Machine-learning estimates for known or invented materials (not calculations):

When I-42d CuGaS2(110) on Fm-3m HfO2(111) is calculated with ML-r²SCAN+rVV10 with HSE06 band edges, the conduction-band edge of CuGaS2 above that of HfO2 is -0.71 eV.